Source of all values: a machine-learned model estimating the named method's output, not calculations or measurements. Some random noise has been added.

ML-estimated r2SCAN+rVV10 predicts the relaxed adhesion energy (work per area to split the interface, minimized over which surface keeps the impurity) for the Pd(111)/Si2N2O(110) (sinoite structure) interface after the addition of 4.0 C atoms per square nanometre (remark: this method failed its lab check) to be 2.0 J/m².
With the ML-estimated r2SCAN functional, the interface segregation energy (lowest-energy interface site minus semiconductor bulk site) for one Sb atom in place of a host Si atom at the interface between LaGe (relaxed from COD 7222537) and Si(001) (remark: an idealized interface) works out to about -1.3 eV.
In the ML-estimated HSE06 description of a complex of a single Na interstitial and interstitial vanadium at nearest-neighbour separation in CeO2, the defect binding energy (pair and separate parts all uncharged, positive means bound) is 1.3 eV.
Note that the ML-estimated HSE06 binding energy (energy released when two neutral defects form a neutral pair) for the first-neighbour pair formed by Pt occupying one Zn site and an interstitial Mo atom in ZnTe (F-43m) is about 1.84 eV.
Method: ML-estimated r2SCAN+rVV10; property: work of separation (relaxed, with the impurity staying on whichever surface gives the lower energy); structure: the Pd(001)/Pd-ended delafossite-type PdCoO2(0001) interface with an amount of S equivalent to 0.91 ML (remark: this method has passed no lab check, and failed one on pairs that react); value: 2.3 J/m2.
The ML-estimated HSE06 prediction for the cumulative binding energy of a vacancy decorated with two B and two Mg on adjacent substitutional sites in silicon (remark: all defects neutral) is about 4.5 eV.
